{"compound": "Rb3La2CeO6", "space_group": "P-1", "method": "ML-r²SCAN+U shifted to the HSE06 gap", "refractive index at 589 nm": 1.87}
{"compound": "Mg6InSe2", "space_group": "P-62m", "method": "ML-r2SCAN meta-GGA", "wavelength (dip in reflectance) [nm]": 457}
{"compound": "Ba2Nb2S7", "space_group": "P21", "method": "ML-HSE06 hybrid DFT", "refractive index": 2.59}
{"compound": "Ca2AgYSe4", "space_group": "P2/m", "method": "ML-r2SCAN meta-GGA", "elastic constant (C12) [GPa]": 35}
{"compound": "Na2PuBr6", "space_group": "C2/m", "method": "ML-r²SCAN+U", "net moment [μB per atom]": 0.426}
{"compound": "NaAgTcI6", "space_group": "P-31c", "method": "ML-r²SCAN shifted to the HSE06 gap", "refractive index at 589 nm (along c)": 2.96}
{"compound": "As4GeC3", "space_group": "P63/mmc", "method": "ML-r2SCAN meta-GGA", "Debye temperature [K]": 370}
{"compound": "CuAu(101)/β-gallia-structured Ga2O3(010)", "method": "ML-r²SCAN+rVV10", "remark": "this method failed a lab check", "work of adhesion (at most twice the metal's surface energy) [J/m²]": 1.42}